These calculated values have been blurred a little, so none is exact.

Next is the Sc_Si-Be_Si associate in 4H-silicon carbide (P63mc) (remark: Be_Si–Sc_Si can rearrange into a lower defect), where approximate hybrid DFT (HSE06) puts the complex binding energy (positive means attraction) for neutral pair from neutral constituents at about 1.12 eV.
The approximate hybrid DFT (HSE06) data give the complex binding energy (positive means attraction) for neutral pair from neutral constituents for the La_Hf-La_Hf associate in HfO2 (hafnium oxide) (Pca21) as about 0.2 eV.
For the complex binding energy (positive means attraction) for neutral pair from neutral constituents of the Y_Al-Li_Al associate in AlN (aluminum nitride), approximate hybrid DFT (HSE06) yields about 0.5 eV.
Evaluating the complex binding energy (positive means attraction) for neutral pair from neutral constituents for Zr on Hf's site next to a vacancy of O in HfO2 (Pca21) with approximate hybrid DFT (HSE06) gives about 0.17 eV.
According to approximate hybrid DFT (HSE06), the complex binding energy (positive means attraction) for neutral pair from neutral constituents for a vacancy of O next to interstitial H in rhombohedral LaAlO3 (R-3c) (remark: the atom fills the vacancy) equals about 3.6 eV.
The approximate hybrid DFT (HSE06) data give the complex binding energy (positive means attraction) for neutral pair from neutral constituents for the O_i-F_i associate in Ge (germanium) as 0.50 eV.
The complex binding energy (positive means attraction) for neutral pair from neutral constituents that approximate hybrid DFT (HSE06) assigns to the Ta_Hf-N_O associate in ordered Hf0.5Zr0.5O2 (Pc, compositionally ordered alloy) is 3.18 eV.
Note that the approximate hybrid DFT (HSE06) complex binding energy (positive means attraction) for neutral pair from neutral constituents for Li on Al's site next to Ti on Al's site in wurtzite AlN (P63mc) is 3.43 eV.
Approximate hybrid DFT (HSE06) complex binding energy (positive means attraction) for neutral pair from neutral constituents for the Y_Zr-P_Si associate in ZrSiO4 (zirconium silicate) (I41/amd): about 6.0 eV.
The short answer is that the approximate hybrid DFT (HSE06) complex binding energy (positive means attraction) for neutral pair from neutral constituents for the O_C-Be_Si associate in 4H-silicon carbide is about 6.7 eV.
The approximate hybrid DFT (HSE06) functional places the complex binding energy (positive means attraction) for neutral pair from neutral constituents for the H_i-Zr_Al associate in alpha-alumina (R-3c) at 2.65 eV.
The approximate hybrid DFT (HSE06) value of the complex binding energy (positive means attraction) for neutral pair from neutral constituents for the F_O-Be_Ga associate in beta-gallium oxide (C2/m) is about 5.0 eV.
Here the complex binding energy (positive means attraction) for neutral pair from neutral constituents for Na on Mg's site next to Ti on Mg's site in MgO (Fm-3m) is given by approximate hybrid DFT (HSE06) as 4.9 eV.
The predicted complex binding energy (positive means attraction) for neutral pair from neutral constituents for Re on W's site next to a vacancy of W in 2H-WS2 (P63/mmc) (remark: the donor level of Re_W is probably too deep), using approximate hybrid DFT (HSE06), is about 0.93 eV.
Property: complex binding energy (positive means attraction) for neutral pair from neutral constituents; system: B on Si's site next to N on O's site in Si2N2O (Cmc21); approximate hybrid DFT (HSE06) value: 0.94 eV.
As for the Cl_O-C_Al associate in alpha-alumina (remark: C_Al–Cl_O can rearrange into a lower defect), the complex binding energy (positive means attraction) for neutral pair from neutral constituents with approximate hybrid DFT (HSE06) comes out at about 4.7 eV.
